# Predictions of a model fitted to DFT for materials that may not exist (not first-principles results)

| Compound | Space group | Functional | Result |
|---|---|---|---|
| ScSi2 | P4332 | ML-r2SCAN+rVV10 | ΔE_f -0.45 eV per atom |
| Os(10-10)/ML SnO contact | - | ML-r2SCAN+rVV10 | unrelaxed separation energy per unit area 2.38 J m-2 |